Surrogate-model predictions

| Formula | Theory | Ideal work of separation (W_sep) [J m-2] |
|---|---|---|
| Ge4As2Te7(0001) [R-3m]/MgPSe3(0001) [R-3] interface | estimated r2SCAN+rVV10 | 0.2 |
| Fm-3m NdSb(100) on Cmcm TaB(010) | estimated r2SCAN+rVV10 | 2.9 |